Properties predicted by machine learning for materials that may not exist.

Q: What does ML-HSE06 give for MnInScSe4 (I-4, no. 82)?
A: The electronic part of the relative permittivity (εel) is 5.55.

Q: What does ML-r2SCAN give for Cd3O2Br2 (P2_1/c, no. 14)?
A: The electronic part of the relative permittivity (εel) is 4.62.

Task: estimate the ML-r2SCAN result for monocalcium aluminate (CaAl2O4) (Imma, no. 74).
Answer: electronic contribution to the dielectric constant from r2SCAN 3.19

Q: What does ML-r2SCAN give for LaAgHfS4 (Imma, no. 74)?
A: The electronic part of the relative permittivity (εel) is 6.98.

Task: estimate the ML-HSE06 result for SrTi(AsO4)2 (C2/m, no. 12).
Answer: electronic part of the relative permittivity (εel) 3.32

Task: estimate the ML-HSE06 result for Rb2KTmCl6 (Fm-3m, no. 225).
Answer: electronic part of the relative permittivity (εel) 2.43

Q: What does ML-HSE06 give for FeGaF5 (C2/m, no. 12)?
A: The electronic part of the relative permittivity (εel) is 2.21.

Task: estimate the ML-r2SCAN result for Sr2HfPtO6 (P2_1/c, no. 14).
Answer: electronic part of the relative permittivity (εel) 5.19

Q: What does ML-HSE06 give for Ba7Ti2Nb4O21 (R-3m, no. 166)?
A: The electronic part of the relative permittivity (εel) is 4.53.

Q: What does ML-r2SCAN+U and HSE06 give for FeZrF7 (Cmme)?
A: The electronic part of the relative permittivity (εel) is 2.46.

Q: What does ML-r2SCAN give for AgYO2 (P63/mmc)?
A: The electronic part of the relative permittivity (εel) is 4.49.

Task: estimate the ML-HSE06, on the structure from r2SCAN result for Ca3Ti2Ge(BO3)6 (P-1).
Answer: high-frequency dielectric constant (HSE06) 3.39

Task: estimate the ML-HSE06 result for SrPb2C2SN3Cl3 (P-1, no. 2).
Answer: electronic part of the relative permittivity (εel) 4.00

Task: estimate the ML-r2SCAN result for NaBaAlWO6 (P4/nmm).
Answer: electronic contribution to the dielectric constant from r2SCAN 4.32

Q: What does ML-r2SCAN give for Ga5O6N (C2/m, no. 12)?
A: The electronic contribution to the dielectric constant from r2SCAN is 3.99.

Task: estimate the ML-r2SCAN result for NaOCF (Cm).
Answer: electronic contribution to the dielectric constant from r2SCAN 2.01